# Output of a DFT surrogate for known or invented materials

ML-r²SCAN+rVV10 predicts that the (100) surface of MgMnGa4Se8 in P-4 has a surface energy of 0.67 J/m².
ML-DFT-r2SCAN predicts that the (010) surface of Y6Co2Rh in Immm has a surface energy of 1.05 J/m².
ML-DFT-r2SCAN gives a (100)-oriented Nb7Ge surface in F4_132, #210 a surface energy of 2.35 J/m².
ML-DFT-r2SCAN predicts that the (110) surface of K2MgSi2O6 in C2221 has a surface energy of 0.87 J/m².
ML-DFT-r2SCAN gives a (10-10)-oriented K3BSe3 surface in P6_3/m, #176 a surface energy of 0.20 J/m².
ML-DFT-PBEsol gives a (102)-oriented Mg3RhPt2 surface in P4/mmm, #123 a surface energy of 1.75 J/m².
ML-DFT-r2SCAN predicts that a (001)-oriented RhZn5 surface in Immm, #71 has a surface energy of 1.18 J/m².
ML-DFT-r2SCAN predicts that a (112)-oriented TiPt9Ga2 surface in P4/mmm, #123 has a surface energy of 1.81 J/m².